Predictions of a model fitted to DFT for known or invented materials:

Compound; Theory; Result
Rb₂S₃(010)/SrMg₂As₂(0001) heterojunction, coincidence cell 2; ML-r2SCAN+rVV10 with HSE06 band edges; valence band offset of Rb₂S₃ with respect to SrMg₂As₂ -1.3 eV
RbCl(100)/SnO₂(100) heterojunction; ML-r2SCAN+rVV10 with HSE06 band edges; valence band offset of RbCl with respect to SnO₂ 0.5 eV
CaF₂(110)/AlInAs₂(100) [zincblende (110)] heterojunction; ML-r2SCAN+rVV10 with HSE06 band edges; valence band offset of CaF₂ with respect to AlInAs₂ -6.0 eV
BaTe₃(001)/PtO₂(010) heterojunction; ML-r2SCAN+rVV10 with HSE06 band edges; valence band offset of BaTe₃ with respect to PtO₂ 0.7 eV
Ba₂SnO₄(001)/Si(100) heterojunction, coincidence cell 2; ML-r2SCAN+rVV10 with HSE06 band edges; valence band offset of Ba₂SnO₄ with respect to Si -3.1 eV
AlP(110)/Ca₄As₂O(001) heterojunction; ML-r2SCAN+rVV10 with HSE06 band edges; valence band offset of AlP with respect to Ca₄As₂O -0.8 eV
GeSe(100)/VFeSb(100) heterojunction; ML-r2SCAN+rVV10 with HSE06 band edges; valence band offset of GeSe with respect to VFeSb -0.1 eV
P63mc InN(10-10) on P41212 TeO2(110); ML-r2SCAN+rVV10 with HSE06 band edges; valence band offset of InN with respect to TeO₂ 0.7 eV